Surrogate-model predictions

compound	space group	system	functional	remark	result
B1 MgO	-	complex of Se replacing O and C replacing O	estimated HSE06	shallow levels aren't counted	trap level Et − Ev (−/2−) 4.42 eV
wurtzite BeO	P6_3mc, hexagonal	complex of a missing O atom and I replacing O	ML-predicted HSE06	shallow levels aren't counted	trap level Et − Ev (−/3−) 8.33 eV
bixbyite In2O3	Ia-3, cubic	complex of Sn replacing In and P replacing In	estimated HSE06	shallow levels aren't counted	trap level Et − Ev (3+/+) 2.24 eV
h-BN	-	complex of W replacing B and Cl replacing N	surrogate HSE06	shallow levels aren't counted	trap level Et − Ev (+/0) 4.4 eV